These calculated values have been blurred a little, so none is exact.

The short answer is that the approximate r2SCAN grain-boundary segregation free energy ΔG_seg for Al-doped Ti at 800 K is about -0.08 eV.
[approximate HSE06] The impurity energy difference (Al₀.₂₅Ga₀.₇₅N bulk minus GaN bulk) for F as an interstitial at the interface of Al0.25Ga0.75N on GaN(0001) (2.85×10¹⁴ per cm²) is about -0.14 eV.
Within the approximate HSE06 approximation, the complex binding energy (neutral defects, positive means attraction) for O_C-Hᵢ in zinc-blende SiC takes the value 2.40 eV.
When As on Ge's site next to a vacancy of Ge in rutile GeO2 (P42/mnm) (remark: As_Ge–v_Ge(+1) can rearrange into a lower defect; the host may rearrange around As_Ge–v_Ge(+1); the host may rearrange around As_Ge–v_Ge(0); As_Ge–v_Ge can rearrange into a lower defect) is treated with approximate r2SCAN, the transition level ε(+/0) measured from the VBM is 0.82 eV.
Estimated transition level ε(0/−) measured down from the CBM for Va_La in rhombohedral perovskite LaAlO₃ (approximate HSE06): 5.04 eV.
Based on approximate HSE06, the metastable transition level ε(2−/3−) measured from the VBM for Ta_Hf-Y_Hf in monoclinic HfZrO₄ (Pc, ordered alloy phase) is estimated at about 5.1 eV.
Within the approximate r2SCAN approximation, the migration energy along at least the [2 1 0] direction for vacancy-mediated germanium diffusion on the silicon sublattice in 4H-SiC (q = 0, unpaired electrons: 2) takes the value 4.8 eV.
Entry for Si migration by the vacancy mechanism in Ru (P63/mmc, hcp, on Ru's site, paired with a vacancy of Ru): approximate r2SCAN activation energy of diffusion = 4.24 eV.
The approximate r2SCAN+rVV10 result for the interface separation energy of the hexagonal InGaO₃(101̄2)/cubic SiC₂N₄(100) interface is 1.63 J m⁻².
Approximate r2SCAN+rVV10 with HSE06 band edges puts the barrier height ΦBn for fcc palladium(111)/rhombohedral iridium trifluoride (011̄2) (remark: this method failed a lab check: a barrier's change between two metals on one substrate) at about 2.03 eV.
The value we adopt for the approximate HSE06 (Ansatz, unrelaxed, spin orbit: False) change in n-type Schottky barrier height of Sb for Si in plane 1 (site 2, with 1 Ti and 4 Si as neighbours) at a contact of amorphous Ti0.50Si0.50 on Si, wide sample 9 is -0.14 eV.
Approximate r2SCAN | Br_i at the Si₀.₇₅Ge₀.₂₅/Si(110) heterointerface (at a coverage of 0.6 × 10¹⁴ atoms cm⁻²) (remark: another sort of site lies lower; the alloy is an ordered stand-in) | interfacial segregation energy (Si bulk reference) | about -0.12 eV
Our approximate r2SCAN+rVV10 with HSE06 band edges estimate of the valence band offset of KHoS₂ with respect to InN for rhombohedral KHoS₂(101̄4) deposited on hexagonal indium nitride (101̄0) (remark: 4f levels left out) is 0.07 eV.
